Surrogate-model predictions for materials that may not exist.

ML-r2SCAN+rVV10 with HSE06 band edges gives a Pb_Bi center in LiBiGeS4 in P4/nnc, #126 (Δμ at the growth limit of lowest defect ΔH_f) (remark: further charges may be stable) a midgap formation energy of 0.3 eV.
ML-r2SCAN+rVV10 with HSE06 band edges predicts that a Cl_S center in RbSmSiS4 in P2_12_12_1, #19 (Δμ at the growth limit of lowest defect ΔH_f) (remark: further charges may be stable) has a midgap formation energy of 0.8 eV.
ML-r2SCAN+rVV10 with HSE06 band edges gives a B_i center in BeB2O4 in Cccm, #66 (Δμ at the growth limit of lowest defect ΔH_f) (remark: further charges may be stable) a midgap formation energy of 6.5 eV.
ML-r2SCAN+rVV10 with HSE06 band edges gives Mg on In's site in Ba2BiInSe5 in Cmc21 (in the growth that favours it most) (remark: further charges may be stable) a midgap formation energy of 0.0 eV.
ML-r2SCAN with HSE06 band edges predicts that a Sc_Sb center in SrSbO2Br in Cmcm, #63 (Δμ at the growth limit of lowest defect ΔH_f) (remark: further charges may be stable) has a midgap formation energy of 1.1 eV.
ML-r2SCAN with HSE06 band edges predicts that a V_Si center in RuSi4P4 in P1, #1 (Δμ at the growth limit of lowest defect ΔH_f) (remark: further charges may be stable) has a midgap formation energy of 3.1 eV.
ML-r2SCAN with HSE06 band edges predicts that a V_O center in RaMg3(CO3)4 in R32, #155 (Δμ at the growth limit of lowest defect ΔH_f) (remark: further charges may be stable) has a midgap formation energy of 2.3 eV.
ML-r2SCAN+rVV10 with HSE06 band edges predicts that a S_Gd center in Li3GdS3 in P-31m, #162 (Δμ at the growth limit of lowest defect ΔH_f) (remark: further charges may be stable) has a midgap formation energy of 2.3 eV.
ML-r2SCAN with HSE06 band edges predicts that a Cl_O center in copper aluminum oxide in R-3m, #166 (Δμ at the growth limit of lowest defect ΔH_f) (remark: further charges may be stable) has a midgap formation energy of 4.7 eV.
ML-r2SCAN with HSE06 band edges predicts that a Ge_B center in Li3B7O12 in P-1, #2 (Δμ at the growth limit of lowest defect ΔH_f) (remark: further charges may be stable) has a midgap formation energy of 2.0 eV.
ML-r2SCAN with HSE06 band edges predicts that a Ce_Zn center in ZnPdP2O7 in Imma, #74 (Δμ at the growth limit of lowest defect ΔH_f) (remark: further charges may be stable) has a midgap formation energy of 2.4 eV.
an ML model of the study of a defect (r2SCAN, against HSE06's band edges) gives an Ag_Zn center in SrZnAs2O7 in P2_1/c, #14 (remark: further charges may be stable) an energy of formation of the defect with the Fermi energy at the gap centre, in the growth limit that favours it of 1.2 eV.
ML-r2SCAN with HSE06 band edges gives a F_O center in strontium metasilicate in R-3m, #166 (Δμ at the growth limit of lowest defect ΔH_f) (remark: further charges may be stable) a midgap formation energy of 0.0 eV.
ML-r2SCAN with HSE06 band edges gives a V_Sc center in copper scandium oxide in R-3m, #166 (Δμ at the growth limit of lowest defect ΔH_f) (remark: further charges may be stable) a midgap formation energy of 0.9 eV.
ML-r2SCAN with HSE06 band edges gives a C_F center in Ba2ZnF6 in I4/mmm, #139 (Δμ at the growth limit of lowest defect ΔH_f) (remark: further charges may be stable) a midgap formation energy of 3.7 eV.
ML-r2SCAN+rVV10 with HSE06 band edges gives a Ni_i center in Sr2Ca3Sb4 in P2_1/c, #14 (Δμ at the growth limit of lowest defect ΔH_f) (remark: further charges may be stable) a midgap formation energy of 1.2 eV.
ML-r2SCAN+rVV10 with HSE06 band edges gives Br vacancy in Ca2SnBr6 in R-3m (in the growth that favours it most) (remark: further charges may be stable) a midgap formation energy of 1.7 eV.
ML-r2SCAN with HSE06 band edges predicts that interstitial Sc in CaSc2S4 in Pnma (in the growth that favours it most) (remark: further charges may be stable) has a midgap formation energy of 1.2 eV.
ML-r2SCAN+rVV10 with HSE06 band edges predicts that a Nd antisite on the Ag site in AgNdTe2 in P-42_1m, tetragonal (in the growth environment that most promotes this defect) (remark: further charges may be stable) has a midgap formation energy of 2.0 eV.
ML-r2SCAN with HSE06 band edges gives a V_P center in Mg4ZrP4 in P-1, #2 (Δμ at the growth limit of lowest defect ΔH_f) (remark: further charges may be stable) a midgap formation energy of 1.1 eV.
ML-r2SCAN with HSE06 band edges predicts that an Ag_Cd center in Be4Cd2Bi2Te3Se6 in P2_1/c, #14 (Δμ at the growth limit of lowest defect ΔH_f) (remark: further charges may be stable) has a midgap formation energy of -0.1 eV.
ML-r2SCAN with HSE06 band edges gives a Fe_Mn center in MnFeO2 in P6_3/mmc, #194 (Δμ at the growth limit of lowest defect ΔH_f) (remark: further charges may be stable) a midgap formation energy of 0.5 eV.
ML-r2SCAN with HSE06 band edges gives a Hf_Si center in ordered Ba0.5Ca0.5HfSi2O7 in P3m1, #156 (Δμ at the growth limit of lowest defect ΔH_f) (remark: further charges may be stable) a midgap formation energy of 1.5 eV.
an ML model of the study of a defect (r2SCAN, against HSE06's band edges, with one trapped carrier's self-interaction removed) predicts that Nb on Hf's site in HfSnS3 in Pnma (remark: further charges may be stable) has an energy of formation of the defect with the Fermi energy at the gap centre, in the growth limit that favours it of 0.9 eV.